Estimated by a model fitted to DFT

Within estimated r²SCAN+rVV10, a film of BaNb$_7$O$_9$(001) on AlGaAs$_2$(100) [zincblende (110)] (remark: this method failed a lab check: work of separation) is found to have an ideal work of separation of 0.71 J/m2.
a film of CaHBr(001) on hexagonal MoS$_2$(0001) was studied in estimated r²SCAN+rVV10, where its ideal work of separation equals 0.25 J/m2.
Within estimated r²SCAN+rVV10, a film of Ni$_3$B(010) on TaAs$_2$(10$\bar{1}$) is found to have an ideal work of separation of 3.37 J/m2.
Within estimated r²SCAN+rVV10, a film of ThRh$_3$(110) on HoHg(110) is found to have an ideal work of separation of 3.66 J/m2.
Within estimated r²SCAN+rVV10, a film of AlN(0001)A on LiC(101) is found to have an ideal work of separation of 1.31 J/m2.
P63/mmc MoTe2(0001) on I-42m Cu2HgSiTe4(001) was studied in estimated r²SCAN+rVV10, where its ideal work of separation equals 0.34 J/m2.
Within estimated r²SCAN+rVV10, Fm-3m ThGe(100) on Pm-3m TbMg(100) is found to have an ideal work of separation of 2.08 J/m2.
a film of HoRh(100) on ferroelectric orthorhombic ZrO$_2$(100) was studied in estimated r²SCAN+rVV10 (remark: this method failed a lab check: work of separation), where its ideal work of separation equals 2.05 J/m2.
Within estimated r²SCAN+rVV10, a film of TmTl(111) on IrGe(001) is found to have an ideal work of separation of 2.93 J/m2.
Fm-3m TiC(100) on P3121 B2O3(01-11) was studied in estimated r²SCAN+rVV10 (remark: this method failed a lab check: work of separation), where its ideal work of separation equals 0.42 J/m2.
tetragonal ZrH2 (101) on cubic Cs2PtCl6 (110) was studied in estimated r²SCAN+rVV10 (remark: this method failed a lab check: work of separation), where its ideal work of separation equals 0.98 J/m2.
Pm-3n V3Ge(110) on I4/mmm In(101) was studied in estimated r²SCAN+rVV10, where its ideal work of separation equals 2.88 J/m2.
Within estimated r²SCAN+rVV10, a film of ZrNi$_3$(0001) on Pt$_5$Se$_4$(001) is found to have an ideal work of separation of 2.57 J/m2.
a film of ScNi$_2$(111) on ZnTe(111)B was studied in estimated r²SCAN+rVV10 (remark: this method failed a lab check: work of separation), where its ideal work of separation equals 2.04 J/m2.
a film of YB$_6$(111) on ScAl$_3$N$_4$(010) [wurtzite (11-20)] was studied in estimated r²SCAN+rVV10 (remark: this method failed a lab check: work of separation), where its ideal work of separation equals 2.09 J/m2.
a film of Mo(100) on LaMg(110) was studied in estimated r²SCAN+rVV10, where its ideal work of separation equals 2.95 J/m2.